Estimates, from a fitted model

# ML-estimated volume per atom [Å³ per atom]; ML-estimated bulk modulus [GPa]; ML-estimated Debye temperature [K]; ML-estimated heat of formation [eV per atom]
NaPN4Te6O2F6 | 20.7 16 168 -1.1
C3H6SeN | 10.48 10 249 -0.04
KC3Se3N4H5Mo | 15.92 13 192 -0.12
ZnEr2CoO5 | 11.91 160 392 -2.8
AlHg3Te4F | 28.4 32 136 -0.59
Al0.25Zn2Ga0.75AgSe4 | 23.4 59 239 -0.70
Sr2Sn0.8Os0.2S3F2 | 20.9 47 268 -2.4
C14Se4I3 | 21.8 13 165 0.45
Li0.92H0.08GaSiO4 | 11.87 75 507 -2.7
InH2C6O4N2Cl4 | 16.64 9 199 -0.57
MnV2P2O10 | 11.53 80 517 -2.5
Rb2SCl6 [Fm-3m] | 27.1 16 178 -1.2
PdTeMoO6 | 13.68 55 292 -1.4
TbMgF6 | 14.12 57 357 -3.9
Ca2GaHN2 | 14.45 73 447 -0.9
Rb2ReBr6 | 32.5 15 124 -1.2
O6H4Br5Mo2S4 | 19.22 13 174 -0.9
Cr0.9Cu0.1 | 12.24 180 534 0.12
NaBaTeO3F | 17.49 39 256 -2.4
BaCaSbF | 28.6 39 235 -2.3
K2Sr(SeO4)2 | 15.53 39 309 -1.8
Ba2NiO2Gd2Se2 | 22.0 68 232 -2.3
Cu2PSeSO10 | 12.34 48 363 -1.4
Nb2SiCr3 | 13.89 200 516 -0.30
NaRu3ON7H4 | 10.20 63 385 -0.04
SrN3O6 | 13.46 30 270 -1.0
LiEuCl4 | 23.4 32 219 -2.4
BiAg3C2O5 | 14.28 50 213 -0.8
Ni(HS)2 | 13.14 30 311 -0.33
Ba2SH5I2C3N4 | 17.95 18 184 -0.59
Hf3Zn3N | 15.43 160 311 -0.78
Ag3Ge2Ni3Sb3Se13 | 22.5 48 197 -0.29